Estimated by a model fitted to DFT

Q: What does ML-predicted r2SCAN+rVV10 give for SrPd₅(10-10) on a Nb₃Au(110) substrate?
A: The work per unit area to separate the interface into two free surfaces is 4.8 J/m².

Q: What does ML-predicted r2SCAN+rVV10 give for the YTaO₄(010)–NiAl(110) interface (remark: this method failed a lab check: a work of adhesion's change between two substrates)?
A: The reversible work per unit area to separate the interface into two free surfaces is 0.68 J/m².

Q: What does ML-predicted r2SCAN+rVV10 give for the W₅Si₃(101)–CoAl(110) interface (remark: this method has passed no lab check, and failed one on pairs that react)?
A: The reversible work per unit area to separate the interface into two free surfaces is 3.99 J/m².

Task: estimate the ML-predicted r2SCAN+rVV10 result for Pbcn Mo2C(010) on I-42m V3S(101).
Answer: work per unit area to separate the interface into two free surfaces 4.9 J/m²

Q: What does ML-predicted r2SCAN+rVV10 give for β-Co(110) on a SrBi₂O₄(100) substrate (remark: this method failed a lab check: work of separation)?
A: The work per unit area to separate the interface into two free surfaces is 1.22 J/m².

Task: estimate the ML-predicted r2SCAN+rVV10 result for the Ta₂C(01−12)–Cu₃Au(111) interface (remark: this method has passed no lab check, and failed one on pairs that react).
Answer: reversible work per unit area to separate the interface into two free surfaces 3.52 J/m²

Q: What does ML-predicted r2SCAN+rVV10 give for Co₂MnGa(100) on a Fe(111) substrate?
A: The work per unit area to separate the interface into two free surfaces is 5.02 J/m².

Q: What does ML-predicted r2SCAN+rVV10 give for Fm-3m Pt(100) on Fm-3m NaBr(110) (remark: this method failed a lab check: work of separation)?
A: The work per unit area to separate the interface into two free surfaces is 0.79 J/m².

Q: What does ML-predicted r2SCAN+rVV10 give for BaMoO₃(100) on a NaScO₂(10-14) substrate (remark: this method failed a lab check: work of separation)?
A: The work per unit area to separate the interface into two free surfaces is 1.21 J/m².

Q: What does ML-predicted r2SCAN+rVV10 give for P63/mmc Ti2InN(0001) on I4/m Nb4N5(100)?
A: The work per unit area to separate the interface into two free surfaces is 4.25 J/m².

Task: estimate the ML-predicted r2SCAN+rVV10 result for Zn(0001) on Sr-ended SrMoO3(001) (cubic perovskite structure) (remark: this method has passed no lab check, and failed one on pairs that react).
Answer: reversible work per unit area to separate the interface into two free surfaces 0.97 J/m²

Task: estimate the ML-predicted r2SCAN+rVV10 result for Ba₂Nb₅O₉(001) on a GaAs(100) substrate (remark: this method failed a lab check: work of separation).
Answer: work per unit area to separate the interface into two free surfaces 1.25 J/m²

Q: What does ML-predicted r2SCAN+rVV10 give for BaCO₃(001) on a Ca₂SiO₄(110) substrate?
A: The work per unit area to separate the interface into two free surfaces is 1.21 J/m².

Q: What does ML-predicted r2SCAN+rVV10 give for LaCu₂(10-11) on a Na(111) substrate?
A: The work per unit area to separate the interface into two free surfaces is 0.93 J/m².

Task: estimate the ML-predicted r2SCAN+rVV10 result for Mo(100) on a hexagonal GaN(10-10) substrate (remark: this method failed a lab check: work of separation).
Answer: work per unit area to separate the interface into two free surfaces 2.95 J/m²

Task: estimate the ML-predicted r2SCAN+rVV10 result for Zn(0001) on a rhombohedral Al₂O₃(01-12) substrate (remark: this method failed a lab check: work of separation).
Answer: work per unit area to separate the interface into two free surfaces 0.67 J/m²

Q: What does ML-predicted r2SCAN+rVV10 give for Ta₂N(10-10) on a KYS₂(10-14) substrate (remark: this method failed a lab check: work of separation)?
A: The work per unit area to separate the interface into two free surfaces is 1.31 J/m².

Task: estimate the ML-predicted r2SCAN+rVV10 result for TiW(110) [bcc (110)] on an YZn(100) substrate.
Answer: work per unit area to separate the interface into two free surfaces 3.32 J/m²

Task: estimate the ML-predicted r2SCAN+rVV10 result for Fm-3m Ag(100) on I-42d AgAlS2(101) (remark: this method failed a lab check: work of separation).
Answer: work per unit area to separate the interface into two free surfaces 1.2 J/m²

Q: What does ML-predicted r2SCAN+rVV10 give for I4/mcm Co2B(101) on F-43m AlP(110) (remark: this method failed a lab check: work of separation)?
A: The work per unit area to separate the interface into two free surfaces is 2.4 J/m².

Q: What does ML-predicted r2SCAN+rVV10 give for CoPt(100) on an Ag₂F(01-11) substrate?
A: The work per unit area to separate the interface into two free surfaces is 2.07 J/m².

Q: What does ML-predicted r2SCAN+rVV10 give for PdTe(10-10) on a SrHfO₃(010) substrate (remark: this method failed a lab check: work of separation)?
A: The work per unit area to separate the interface into two free surfaces is 0.57 J/m².

Task: estimate the ML-predicted r2SCAN+rVV10 result for AuZn(110) on a Nb(110) substrate.
Answer: work per unit area to separate the interface into two free surfaces 3.52 J/m²

Task: estimate the ML-predicted r2SCAN+rVV10 result for BaNbO₃(100) on a TaSb₂(20-1) substrate.
Answer: work per unit area to separate the interface into two free surfaces 1.33 J/m²

Task: estimate the ML-predicted r2SCAN+rVV10 result for RbCl(100) on an AuBr(001) substrate.
Answer: work per unit area to separate the interface into two free surfaces 0.16 J/m²

Q: What does ML-predicted r2SCAN+rVV10 give for Mo(110) on a BaSrTi₂O₆(100) [perovskite (110)] substrate (remark: this method failed a lab check: work of separation)?
A: The work per unit area to separate the interface into two free surfaces is 1.92 J/m².

Q: What does ML-predicted r2SCAN+rVV10 give for Im-3m Ta(111) on Fd-3m Pd13Te3(111)?
A: The work per unit area to separate the interface into two free surfaces is 5.64 J/m².

Task: estimate the ML-predicted r2SCAN+rVV10 result for Pm-3m Ni3Si(110) on P3121 GeO2(10-11) (remark: this method failed a lab check: work of separation).
Answer: work per unit area to separate the interface into two free surfaces 2.51 J/m²

Q: What does ML-predicted r2SCAN+rVV10 give for YAlO₃(110) on a Sr₃P₂O₈(0001) substrate?
A: The work per unit area to separate the interface into two free surfaces is 1.26 J/m².

Q: What does ML-predicted r2SCAN+rVV10 give for the CaO(001)–Sc(0001) interface (remark: this method failed a lab check: a work of adhesion's change between two substrates)?
A: The reversible work per unit area to separate the interface into two free surfaces is 1.07 J/m².

Q: What does ML-predicted r2SCAN+rVV10 give for PdSi(101) on a SrS₂(001) substrate (remark: this method failed a lab check: work of separation)?
A: The work per unit area to separate the interface into two free surfaces is 1.45 J/m².

Task: estimate the ML-predicted r2SCAN+rVV10 result for SrGa₄(103) on a Ta₃B₂(111) substrate.
Answer: work per unit area to separate the interface into two free surfaces 2.84 J/m²